Estimates, from a fitted model

For each compound: ML-estimated band gap [eV]; ML-estimated modulus of compression [GPa]; ML-estimated formation enthalpy [eV per atom]; ML-estimated room-temperature thermal conductivity [W/(m K)]
MnAl4ZnTe8 (manganese aluminum zinc telluride) 2.07 33.9 -0.62 1.63
KTe2O3 3.02 29.5 -1.31 1.72
SrHf0.94Sn0.06O3 (strontium hafnium tin oxide) 5.94 164 -3.65 4.08
NaHfInS4 2.29 44.9 -1.36 1.53
Ag0.95Mg0.9SbZn0.1 0.56 53 -0.27 3.19
As2InO7Rb 4.08 55 -1.73 2.50
La2Zr2S7 (lanthanum zirconium sulfide) 1.62 76 -2.15 1.08
SmAgGe2O6 3.26 104 -2.16 1.66
Ti0.82Ge0.18O2 3.12 203 -3.03 3.86
Tl6CrAgTe11 (thallium chromium silver telluride) 0.22 29.6 -0.22 0.390
Cd5Te3ICl3 2.47 27.2 -0.81 0.57
Sn0.18Ge0.82S 1.47 35.1 -0.38 0.92
KGeAs 0.88 35.7 -0.41 2.20
NdSeCl 2.34 65 -2.39 1.38
Pnma SnAlBO3.98Rh0.02 3.58 88 -2.58 3.84
Cs3Sb1.45Nd0.55Cl9 3.09 14.8 -1.81 0.344
Eu2AsNiS6 1.05 54 -1.21 1.46
Cd0.2Cu0.8AlBr4 4.06 15.5 -1.15 0.67
CeLuZrS5 1.21 80 -2.17 1.12
K2Hg2.7Cd0.3Sn2S8 2.44 22.7 -0.66 0.57
CsBa2Ta3S10 (cesium barium tantalum sulfide) 1.51 38.5 -1.53 0.69
NdAl0.94Ga0.06TeO6 4.73 150 -2.65 5.0
Sn0.3SPb0.7 0.77 44.2 -0.50 0.69
Tb4TiSeS4O6 1.66 97 -2.83 1.70